We used a machine-learned model to estimate what the named method would give for every value below; these are not calculations or measurements. Some random noise has been added.

The interface segregation energy that ML-predicted r2SCAN assigns to As at a site normally held by Si placed at the Y2In-on-Si(001) interface (remark: an idealized interface) is -1.5 eV.
For reference, the ML-predicted r2SCAN segregation energy per atom (most stable interface position minus a position inside the semiconductor) for B at an interstitial site at the interface that Si(110) forms with VSi2 (CrSi2 type) (remark: an idealized interface) is -3.5 eV.
Note on the Ru_i defect at an interface site in the Cr3Si/SiGe(001) stack (remark: an idealized interface): best-site segregation energy (interface minus semiconductor interior) with ML-predicted r2SCAN is -3.1 eV.
For YPb2 on Si(111) with Mg at a site normally held by Si at the interface (remark: an idealized interface), the ML-predicted r2SCAN bulk-to-interface segregation energy is about -2.2 eV.
Evaluating the segregation energy (dopant energy at the best interface site minus that inside the semiconductor) for the Ta interstitial where amorphous ZrO1.71N0.19 meets SiGe3(001) (remark: an idealized interface; a learned potential made the glass) with ML-predicted r2SCAN gives -2.3 eV.
ML-predicted r2SCAN predicts the bulk-to-interface transfer energy (dopant energy at the best interface site minus that in the semiconductor) for an interface between Pt (fcc) and Si(001) containing an extra Fe atom between lattice sites (remark: an idealized interface) to be -1.57 eV.
For the segregation energy (negative when the best interface site is more stable than a site inside the semiconductor) of an interstitial Li atom in the interfacial region of amorphous La2O3/Ge(001) (remark: an idealized interface; a learned potential made the glass), ML-predicted r2SCAN yields -2.0 eV.
Estimated energy of segregation (dopant at the optimal interface site minus dopant in the semiconductor) for the B-on-Si substitution at the junction of amorphous Sc0.6La0.4O1.5 and Si(001) (remark: an idealized interface; a learned potential made the glass) (ML-predicted r2SCAN): -0.7 eV.
The table lists the ML-predicted r2SCAN segregation energy for a single P atom replacing Si at the boundary between SiGe(001) and a film of Li (remark: an idealized interface) as -1.74 eV.
Next is interstitial Ni at the boundary between SiGe(001) and a film of amorphous SrO (remark: an idealized interface; a learned potential made the glass), where ML-predicted r2SCAN puts the dopant segregation energy at -0.6 eV.
Using ML-predicted r2SCAN, we find that the segregation energy (negative when the best interface site is more stable than a site inside the semiconductor) for the Zr5Ge3/Si(111) interface with the Pd_i defect (remark: an idealized interface) is -1.9 eV.
The dopant segregation energy (best interface site relative to the semiconductor interior, negative if the interface is preferred) obtained with ML-predicted r2SCAN for S on a host lattice site at the buried interface of Ta2C-covered Si(001) (remark: an idealized interface) is about -2.93 eV.
Our ML-predicted r2SCAN estimate of the energy of segregation (dopant at the optimal interface site minus dopant in the semiconductor) for an interstitial Ti atom placed at the WP2-on-Si(111) interface (remark: an idealized interface) is -1.58 eV.
Going by ML-predicted r2SCAN, the segregation energy (minimum dopant energy over interface sites minus its energy within the semiconductor) for Sn at a site normally held by Si at the interface of NiAs2 (relaxed from COD 9012572) on Si(001) (remark: an idealized interface) should be -0.30 eV.
In the case of one Ta atom in an interstitial position at the interface of Si(110) with an overlayer of Nb (remark: an idealized interface), the interfacial segregation energy from ML-predicted r2SCAN is -2.4 eV.
The value we adopt for the ML-predicted r2SCAN segregation energy of an interface between Yb3Ge5 (AlB2 type with ordered vacancies) and SiGe(001) containing Pt at an interstitial site (remark: an idealized interface) is -3.4 eV.
